{"formula": "a-Ge₄₆Te₃₀Se₂₄", "xc": "ML-DFT-r2SCAN", "remark": "a learned potential made the glass", "static dielectric constant": 26}
{"formula": "NaAgZrTe₃", "sg": "No. 11", "xc": "ML-r2SCAN+rVV10", "bulk modulus [GPa]": 30}
{"formula": "Nb3Pt on GaN(10-10)", "xc": "ML-DFT-r2SCAN", "interface energy [J/m²]": 1.3}
{"formula": "ordered SnSb₀.₅As₁.₅", "sg": "No. 164", "xc": "ML-r2SCAN+rVV10", "bulk modulus [GPa]": 73}
{"formula": "CdZn₂F₆", "sg": "No. 136", "xc": "ML-DFT-HSE06", "electronic permittivity": 2.3}
{"formula": "V2Mo", "sg": "I4/mmm", "case": "(101) surface", "xc": "ML-DFT-r2SCAN", "work function [eV]": 3.9}
{"formula": "ScReAl", "sg": "No. 63", "case": "(1 1 2) surface", "xc": "ML-DFT-r2SCAN", "work function [eV]": 4.0}
{"formula": "HfCrAl", "sg": "Amm2", "case": "(100) surface", "xc": "ML-RPBE", "adsorption energy of H by RPBE [eV]": -0.6}
{"formula": "ZrTe₂ (0001) on BaTe₃ (100)", "xc": "ML-r2SCAN+rVV10 with HSE06 band edges", "remark": "this method failed a lab check", "electron barrier [eV]": 0.6}
{"formula": "MgCu₂Hg₁₂O₁₅", "sg": "No. 2", "xc": "ML-r2SCAN+rVV10", "remark": "without LO-TO splitting", "highest zone-center phonon frequency [cm⁻¹]": 670}
{"formula": "ordered ZnS₀.₅Se₀.₅", "sg": "No. 122", "case": "Li-on-Zn substitution (Li_{Zn})", "xc": "ML-DD-RSH-CAM", "remark": "further charges may be stable", "transition level above valence band (0/-1) [eV]": 0.3}
{"formula": "amorphous Si75In17Y8 oxide", "xc": "ML-DFT-r2SCAN", "remark": "a learned potential made the glass", "formation energy [eV/atom]": -2.8}
{"formula": "BaMg₂Ga₂N₄", "sg": "No. 8", "xc": "ML-r2SCANh", "remark": "without LO-TO splitting", "highest zone-center phonon frequency [cm⁻¹]": 699}
{"formula": "Al₂Te₂S", "sg": "No. 76", "case": "S vacancy (V_{S}), at the defect's most favorable μ limit", "xc": "ML-r2SCAN with HSE06 band edges", "remark": "further charges may be stable", "formation energy with Fermi level in mid gap [eV]": 1.5}
{"formula": "amorphous Ge23S65Te12", "xc": "ML-DFT-HSE06", "remark": "a learned potential made the glass", "estimated gap without tail states [eV]": 2.6}
{"formula": "Ti₆Mo", "sg": "No. 139", "xc": "ML-DFT-r2SCAN", "formation energy [eV per atom]": 0.0}